crystal  space group  case  method  remark  result
MgCdZn2O4  I-42m  Cl on O's site, in the growth that favours it most  ML-r2SCAN+rVV10 with HSE06 band edges  further charges may be stable  formation energy with the Fermi level at midgap -0.17 eV
BaCd2O3  Immm, No. 71  point defect Ga_i  an ML model of the study of a defect (r2SCAN, against HSE06's band edges, with one trapped carrier's self-interaction removed)  further charges may be stable  defect formation energy (DFE) with EF at the center of the band gap, under defect-favoring growth conditions 1.00 eV